A fitted model's guesses for possibly hypothetical materials (not first-principles results):

[ML-r²SCAN+rVV10 with HSE06 band edges] hafnium tritelluride (001)/RbDyS2(10-14) interface (remark: this method failed a lab check; 4f levels left out): hole barrier = 0.54 eV
[ML-r²SCAN] Cu3Co6In2Zn4Mg6 (C2, no. 5): states at the Fermi level = 0.323 per eV per atom
[ML-r²SCAN] Y8Ag2Al (C2/m): least unscreened plasma energy over polarisations = 1.62 eV
[ML-r²SCAN] In2Ni4Ca3 (C2/m, no. 12): volume = 20.2 Å³/atom
[ML-HSE] Hf8Si(CN2)3N10 (P-3m1): volume = 12.4 Å³/atom
[ML-r²SCAN] Na5IrPd6 (P2/m, no. 10): permittivity at 633 nm (ε1) = -5.9
[ML-r²SCAN] SnPdTa6 (Pm-3, no. 200): reflectance (450 nm) = 56.7 %
[ML-r²SCAN+rVV10 shifted to the HSE06 gap] CsIn3Cl8 (P-3m1): refractive index at 589 nm = 1.80
[ML-r²SCAN] Co2Bi3P4 (P41212, no. 92): net moment = 0.002 μB/atom
[ML-r²SCAN] Sn2ZnIrY (P4/nmm, no. 129): reflectance (450 nm) = 49.3 %
[ML-r²SCAN] YScSbIr6 (P42/mmc, no. 131): states at Fermi level = 0.63 per eV per atom
[ML-r²SCAN] TiHf2O6 (P42/mnm, no. 136), neutral vacant O site (Va(O)): change of the net moment by a vacancy = 0.232 μB
[ML-r²SCAN] MgRh6Zn5 (Immm): reflectance (450 nm) = 49.5 %
[ML-r²SCAN] PdRh2Sr6 (P-31m, no. 162): sunlight absorbed by an opaque piece = 47.4 %
[ML-r²SCAN+SOC] CeLaN2Br (P21/m, no. 11): r2SCAN gap with the coupling = 1.66 eV
[ML-r²SCAN] Co2Sc7S2 (Imm2, no. 44): largest spin moment within a sphere = 0.96 μB